Surrogate-model predictions

{"formula": "tetragonal iron platinum (001)/Heusler Co₂FeSi(100) interface", "xc": "ML-r2SCAN+rVV10", "work of separation (WoS) [J/m2]": 7.25}
{"formula": "orthorhombic Y₄C₅(010)/A15 Nb₃Te(100) interface", "xc": "ML-r2SCAN+rVV10", "work of separation (WoS) [J/m2]": 3.06}
{"formula": "cubic lead selenide (100)/tin selenide (010) [Cmcm] interface", "xc": "ML-r2SCAN+rVV10", "work of separation (WoS) [J/m2]": 0.48}
{"formula": "orthorhombic Pd₇Se₄(100)/cubic YIr₂(100) interface", "xc": "ML-r2SCAN+rVV10", "work of separation (WoS) [J/m2]": 3.47}
{"formula": "hexagonal Sc₅Ge₃(101̄0)/tetragonal zinc tin arsenide (110) interface", "xc": "ML-r2SCAN+rVV10", "remark": "this method failed a lab check: work of separation", "work of separation (WoS) [J/m2]": 2.16}
{"formula": "P21/c MoO2(10-1) on P63/mmc Hf2S(0001)", "xc": "ML-r2SCAN+rVV10", "work of separation (WoS) [J/m2]": 4.55}
{"formula": "P6422 TaSi2(0001) on R-3m LiPb(10-11)", "xc": "ML-r2SCAN+rVV10", "work of separation (WoS) [J/m2]": 1.74}
{"formula": "I41md TaP(001) on I41/amd Sn(110)", "xc": "ML-r2SCAN+rVV10", "work of separation (WoS) [J/m2]": 3.41}
{"formula": "P4/mmm MnGa(001) on Pm-3m SrTiO3(100)", "xc": "ML-r2SCAN+rVV10", "remark": "this method failed a lab check: work of separation", "work of separation (WoS) [J/m2]": 2.52}
{"formula": "rhombohedral indium fluoride (011̄2)/rhombohedral zinc hexafluorostannate (112̄0) interface", "xc": "ML-r2SCAN+rVV10", "work of separation (WoS) [J/m2]": 1.02}
{"formula": "WC-type molybdenum phosphide (101̄1)/rhombohedral HgIn(101̄4) interface", "xc": "ML-r2SCAN+rVV10", "work of separation (WoS) [J/m2]": 2.18}
{"formula": "Pnma MoGe2(101) on P-31m PbSb2O6(10-12)", "xc": "ML-r2SCAN+rVV10", "remark": "this method failed a lab check: work of separation", "work of separation (WoS) [J/m2]": 1.88}
{"formula": "hcp osmium(0001)/cubic cadmium selenide (110) interface", "xc": "ML-r2SCAN+rVV10", "remark": "this method failed a lab check: work of separation", "work of separation (WoS) [J/m2]": 1.89}
{"formula": "cubic yttrium dihydride (111)/zircon-type gadolinium vanadate (100) interface", "xc": "ML-r2SCAN+rVV10", "remark": "this method failed a lab check: work of separation", "work of separation (WoS) [J/m2]": 1.38}
{"formula": "rock-salt potassium iodide (100)/cubic lead selenide (100) interface", "xc": "ML-r2SCAN+rVV10", "work of separation (WoS) [J/m2]": 0.24}
{"formula": "hexagonal Nb₄AlC₃(0001)/hexagonal SrPd₅(101̄0) interface", "xc": "ML-r2SCAN+rVV10", "work of separation (WoS) [J/m2]": 4.56}